ML-r2SCAN+rVV10 gives a (110) slab of Al$_2$Te$_2$O (Imm2, orthorhombic) (from the bulk band edges) an ionization potential (IP) of 6.00 eV.
ML-r2SCAN+rVV10 gives a (001) slab of SiTeS$_4$ (P$\bar{1}$, triclinic) (from the bulk band edges) an ionization potential (IP) of 5.99 eV.
ML-r2SCAN+U predicts that the (100) facet of CaMnP₂S₇ (P1̄, No. 2) (from the bulk band edges) has an ionization potential (IP) of 6.28 eV.
ML-r2SCAN predicts that a (10$\bar{1}$0) slab of Ni$_2$SrF$_6$ (P$\bar{3}$1m, trigonal) (from the bulk band edges) has an ionization potential (IP) of 7.21 eV.
ML-r2SCAN predicts that a (011) slab of Mg$_5$LaNa$_2$H$_{12}$N$_9$ (C222$_1$, orthorhombic) (from the bulk band edges) has an ionization potential (IP) of 3.90 eV.
ML-r2SCAN predicts that a (01$\bar{1}$5) slab of Mo$_2$RbCs$_3$O$_8$ (R3m, rhombohedral) (from the bulk band edges) has an ionization potential (IP) of 6.32 eV.
ML-HSE06 predicts that a (001) slab of Cu$_3$As$_2$O$_8$ (P$\bar{1}$, triclinic) (from the bulk band edges) has an ionization potential (IP) of 8.15 eV.
ML-HSE06 predicts that a (001) slab of Sn$_3$TiNa$_8$O$_{12}$ (C2/c, monoclinic) (from the bulk band edges) has an ionization potential (IP) of 4.37 eV.
ML-HSE06 predicts that a (101) slab of SnGa$_4$Sb$_2$S (I$\bar{4}$2m, tetragonal) (from the bulk band edges) has an ionization potential (IP) of 4.82 eV.
ML-HSE06 gives a (001) slab of CuZn$_3$Ca$_3$O$_7$ (Immm, orthorhombic) (from the bulk band edges) an ionization potential (IP) of 5.01 eV.
ML-HSE06 predicts that a (131) slab of Nb$_3$O$_7$F (Cmmm, orthorhombic) (from the bulk band edges) has an ionization potential (IP) of 8.32 eV.
ML-r2SCAN+rVV10 gives a (010) slab of Si$_2$BiPSe$_5$S$_3$ (P$\bar{1}$, triclinic) (from the bulk band edges) an ionization potential (IP) of 6.19 eV.